A fitted model's guesses for real and hypothetical materials

With ML-r2SCAN, we obtain for TiPt8 on Si(110) an areal energy density of the interface of -1.78 J m-2.
Calculations on HfB₂/AlN (0001̄) with ML-r2SCAN yield an areal energy density of the interface of 2.24 J m-2.
With ML-r2SCAN, we obtain for PdGe/3C-SiC (110) an areal energy density of the interface of 2.09 J m-2.
Calculations on Ti₂Pd₃/Si (001), with Sn segregation with ML-r2SCAN yield an areal energy density of the interface of 0.28 J m-2.
Calculations on MgIn/InAlAs₂ (001) with ML-r2SCAN yield an areal energy density of the interface of 0.20 J m-2.
Calculations on W5Si3 on Si(110), with segregated S with ML-r2SCAN yield an areal energy density of the interface of 1.17 J m-2.
With ML-r2SCAN, we obtain for TaB/Si (110), with Hf segregation an areal energy density of the interface of 1.19 J m-2.
Calculations on TiIr/InGaAs₂ (110) with ML-r2SCAN yield an areal energy density of the interface of 0.68 J m-2.
Calculations on NbO/SiGe (110) with ML-r2SCAN yield an areal energy density of the interface of -0.04 J m-2.
With ML-r2SCAN, we obtain for La3Sn7 on CdTe(001) an areal energy density of the interface of -0.44 J m-2.
Calculations on Rh/AlSb (110) with ML-r2SCAN yield an areal energy density of the interface of -1.35 J m-2.
Calculations on NbSi2 on GaP(110) with ML-r2SCAN yield an areal energy density of the interface of 1.42 J m-2.
Calculations on Pd2Ge on GaAs(110) with ML-r2SCAN yield an areal energy density of the interface of 0.92 J m-2.
With ML-r2SCAN, we obtain for TaSi₂/ZnO (0001) an areal energy density of the interface of -0.24 J m-2.
With ML-r2SCAN, we obtain for Pt₂Te₃/ZnO (0001) an areal energy density of the interface of 1.24 J m-2.
With ML-r2SCAN, we obtain for LaZn on F-terminated diamond(110) an areal energy density of the interface of -5.25 J m-2.
Calculations on NbGa₃/InGaP₂ (110) with ML-r2SCAN yield an areal energy density of the interface of 0.99 J m-2.
Calculations on Au on InGaAs2(110) with ML-r2SCAN yield an areal energy density of the interface of 0.50 J m-2.
With ML-r2SCAN, we obtain for Sc/GaP (001) an areal energy density of the interface of -3.15 J m-2.
With ML-r2SCAN, we obtain for TaNi₂/β-Ga₂O₃ (2̄01) an areal energy density of the interface of 0.16 J m-2.
Calculations on YIr₂/In₂AsP (001) with ML-r2SCAN yield an areal energy density of the interface of 0.24 J m-2.
With ML-r2SCAN, we obtain for PdSi/CdZnTe₂ (001) an areal energy density of the interface of 0.68 J m-2.
With ML-r2SCAN, we obtain for Lu₃Si₅/Ga₂AsSb (110) an areal energy density of the interface of 0.15 J m-2.
With ML-r2SCAN, we obtain for MgGa₂/InAlP₂ (001) an areal energy density of the interface of 0.19 J m-2.
With ML-r2SCAN, we obtain for Cr₃Ga/AlP (110) an areal energy density of the interface of 1.63 J m-2.
Calculations on ErSb/In₂AsP (001) with ML-r2SCAN yield an areal energy density of the interface of -0.08 J m-2.
Calculations on ZrIr₃/AlAs (001) with ML-r2SCAN yield an areal energy density of the interface of 0.68 J m-2.
With ML-r2SCAN, we obtain for Mo on 4H-SiC(0001) an areal energy density of the interface of 1.86 J m-2.
With ML-r2SCAN, we obtain for Er₅Si₃/Si (110), with Al segregation an areal energy density of the interface of 0.51 J m-2.
Calculations on IrSn₂/InAlAs₂ (001) with ML-r2SCAN yield an areal energy density of the interface of 0.94 J m-2.
Calculations on TiCu on O-terminated diamond(111) with ML-r2SCAN yield an areal energy density of the interface of -6.63 J m-2.
Calculations on Yb3Ge5 on Si(001) with ML-r2SCAN yield an areal energy density of the interface of 0.76 J m-2.